Every entry in this file is a machine-learned estimate of what the listed functional would return, not a calculated or measured result. Some random noise has been added.

We report the surrogate DFT-HSE06 E_bind (isolated defects minus complex) for neutral pair from neutral constituents for the Br_N–F_i center in GaN as 3.4 eV.
For the Zr_i defect located at the Si(100)/Ni3Ge (Cu3Au type) boundary (remark: an idealized interface), the dopant segregation energy (positive if the dopant prefers the semiconductor interior to every interface site) expected from surrogate DFT-r2SCAN is about -3.1 eV.
According to surrogate r²SCAN+rVV10, the work of adhesion (energy per area to part the interface into relaxed surfaces, leaving the impurity where the energy is lower) for Au(001) deposited over S at 6.8 atoms per nm² on IrSi(011) (remark: this method has passed no lab check, and failed one on pairs that react) equals 0.8 J/m^2.
Note on an overlayer of W(110) on Pd2Si(0001) with F at a dose of 1.1e15 cm^-2 at the buried interface (remark: not checked against measurements): work of separation with surrogate DFT-r2SCAN is 0.65 J/m^2.
The solute segregation energy (energy with the dopant at its preferred interface site less that with it in the semiconductor) for a substitutional B atom in the interfacial region of NiAs2 (relaxed from COD 9012572)/Si(100) (remark: an idealized interface), according to surrogate DFT-r2SCAN, is -0.6 eV.
Our surrogate DFT-r2SCAN estimate of the solute segregation energy (energy with the dopant at its preferred interface site less that with it in the semiconductor) for an extra Na atom between lattice sites at the junction of Zr2Ag (relaxed from COD 1509570) and Si(100) (remark: an idealized interface) is -2.30 eV.
The surrogate DFT-r2SCAN data give the interface segregation energy for Ga occupying one Si site located at the Si(100)/a-Nb2O5 boundary (remark: an idealized interface; a learned potential made the glass) as about -0.4 eV.
